Learned estimates of DFT results for possibly hypothetical materials (not simulated directly):

With ML-DFT-r2SCAN, we obtain for CaSb₄O₆ (Cmcm) a shear modulus μ of 19.0 GPa.
With ML-r2SCAN+rVV10, we obtain for BL GeS₂ (remark: this method failed a lab check) an ideal work of separation of 0.243 J/m^2.
With ML-r2SCAN+rVV10 with HSE06 band edges, we obtain for 1L MoSi₂N₄/Pt(100) (remark: this method failed a lab check) an electron Schottky barrier of 1.31 eV.
Calculations on the CaMnAsF (101) surface (P4/nmm) with ML-DFT-r2SCAN yield a surface energy per unit area of 0.85 J/m^2.
With ML-DFT-r2SCAN, we obtain for Fe2Pd2N (P4/mmm) a shear modulus μ of 62 GPa.
With ML-DFT-HSE06, we obtain for the ZnFe₂GeN₄ (100) surface (Pc) (from the bulk band edges) a valence band maximum below the vacuum level of 6.06 eV.
With ML-DFT-r2SCAN, we obtain for La₁₂Y₁₂MgScPt₁₂ (Amm2) a predicted E_gap of 0.00 eV.
Calculations on C3H6BiI2NS2 (C2/c) with ML-DFT-HSE06 yield a predicted E_gap of 3.33 eV.